Surrogate-model predictions

{"formula": "fcc Co (100) on orthorhombic AgCu2PS4 (110)", "xc": "ML-r2SCAN+rVV10", "remark": "this method failed a lab check: work of separation", "work of separation (WoS) [J m-2]": 2.27}
{"formula": "orthorhombic AlInN2 (100) [wurtzite (11-20)] on hexagonal K3Sb (0001)", "xc": "ML-r2SCAN+rVV10", "work of separation (WoS) [J m-2]": 0.64}
{"formula": "orthorhombic CaAg (111) on tetragonal MnAl (001)", "xc": "ML-r2SCAN+rVV10", "work of separation (WoS) [J m-2]": 2.09}
{"formula": "orthorhombic PdSi (101) on cubic ZrIr3 (100)", "xc": "ML-r2SCAN+rVV10", "work of separation (WoS) [J m-2]": 4.4}
{"formula": "C15 YNi2 (111) on pyrite-type PdAs2 (100)", "xc": "ML-r2SCAN+rVV10", "work of separation (WoS) [J m-2]": 3.06}
{"formula": "D03 LaMg3 (100) on orthorhombic ZrSi (111)", "xc": "ML-r2SCAN+rVV10", "work of separation (WoS) [J m-2]": 1.89}
{"formula": "tetragonal AgGaS2 (101) on tetragonal AlInP2 (100) [zincblende (110)]", "xc": "ML-r2SCAN+rVV10", "work of separation (WoS) [J m-2]": 0.88}
{"formula": "tetragonal NbP (001) on Heusler Co2MnGe (110)", "xc": "ML-r2SCAN+rVV10", "work of separation (WoS) [J m-2]": 4.33}
{"formula": "CrB-type NiB (110) on trigonal NiTe2 (0001)", "xc": "ML-r2SCAN+rVV10", "work of separation (WoS) [J m-2]": 1.69}
{"formula": "tetragonal NbP (101) on rhombohedral NaYS2 (0001)", "xc": "ML-r2SCAN+rVV10", "remark": "this method failed a lab check: work of separation", "work of separation (WoS) [J m-2]": 0.37}
{"formula": "ferroelectric orthorhombic ZrO2 (210) on orthorhombic CsS (011)", "xc": "ML-r2SCAN+rVV10", "work of separation (WoS) [J m-2]": 1.02}
{"formula": "cubic LaTe (100) on tetragonal Hf3Ge2 (100)", "xc": "ML-r2SCAN+rVV10", "work of separation (WoS) [J m-2]": 1.46}
{"formula": "R-3m LiPb(11-20) on Cmcm Hf3AlN(021)", "xc": "ML-r2SCAN+rVV10", "work of separation (WoS) [J m-2]": 1.87}
{"formula": "P63/mcm Hf5Ge3(10-10) on P-421c Pd4Se(001)", "xc": "ML-r2SCAN+rVV10", "work of separation (WoS) [J m-2]": 4.94}
{"formula": "Cmcm VB(010) on Fd-3m ZrMo2(110)", "xc": "ML-r2SCAN+rVV10", "work of separation (WoS) [J m-2]": 4.86}
{"formula": "cubic SiGe (110) on cubic BAs (110)", "xc": "ML-r2SCAN+rVV10", "work of separation (WoS) [J m-2]": 1.97}
{"formula": "Ce(001) on B-ended MgB2(0001) (aluminium diboride structure)", "xc": "ML-r2SCAN+rVV10", "remark": "this method has passed no lab check, and failed one on pairs that react", "interfacial cleavage energy [J m-2]": 5.12}
{"formula": "orthorhombic YSi (001) on hexagonal Zn (0001)", "xc": "ML-r2SCAN+rVV10", "work of separation (WoS) [J m-2]": 1.69}
{"formula": "ZnTiO3 (0001) covered by Ir (001)", "xc": "ML-r2SCAN+rVV10", "remark": "this method failed a lab check: a work of adhesion's change between two substrates", "interfacial cleavage energy [J m-2]": 1.32}
{"formula": "monoclinic Pt3Si (110) on cubic InSb (100)", "xc": "ML-r2SCAN+rVV10", "remark": "this method failed a lab check: work of separation", "work of separation (WoS) [J m-2]": 1.81}
{"formula": "rhombohedral Pt2Te3 (0001) on orthorhombic BaPbO3 (110)", "xc": "ML-r2SCAN+rVV10", "remark": "this method failed a lab check: work of separation", "work of separation (WoS) [J m-2]": 0.75}
{"formula": "orthorhombic PtSi (100) on hexagonal PbI2 (0001)", "xc": "ML-r2SCAN+rVV10", "remark": "this method failed a lab check: work of separation", "work of separation (WoS) [J m-2]": 0.3}
{"formula": "rhombohedral RbSmSe2 (0001) on trigonal Ge2Sb2Te5 (0001)", "xc": "ML-r2SCAN+rVV10", "work of separation (WoS) [J m-2]": 0.32}
{"formula": "Pm-3m YbIn(111) on P63/mmc NbSe2(0001)", "xc": "ML-r2SCAN+rVV10", "work of separation (WoS) [J m-2]": 1.59}
{"formula": "hexagonal Mg (0001) on D03 LaMg3 (111)", "xc": "ML-r2SCAN+rVV10", "work of separation (WoS) [J m-2]": 1.53}
{"formula": "Fm-3m Rh(111) on Fm-3m LaMg3(110)", "xc": "ML-r2SCAN+rVV10", "work of separation (WoS) [J m-2]": 3.77}
{"formula": "hexagonal TaB2 (10-11) on cubic YIr2 (110)", "xc": "ML-r2SCAN+rVV10", "work of separation (WoS) [J m-2]": 3.87}
{"formula": "SnSe (100) [Pnma] on monoclinic Te2O5 (100)", "xc": "ML-r2SCAN+rVV10", "work of separation (WoS) [J m-2]": 1.09}
{"formula": "trigonal Er2O2Se (0001) on β-BaCu4S3 (010)", "xc": "ML-r2SCAN+rVV10", "work of separation (WoS) [J m-2]": 0.47}
{"formula": "orthorhombic Sr2PdO3 (001) on trigonal SrMg2As2 (0001)", "xc": "ML-r2SCAN+rVV10", "work of separation (WoS) [J m-2]": 1.18}
{"formula": "Co(0001) on NbB(111) (CrB structure)", "xc": "ML-r2SCAN+rVV10", "remark": "this method has passed no lab check, and failed one on pairs that react", "interfacial cleavage energy [J m-2]": 4.48}
{"formula": "fcc Au (110) on tetragonal ZrSiS (001)", "xc": "ML-r2SCAN+rVV10", "work of separation (WoS) [J m-2]": 0.96}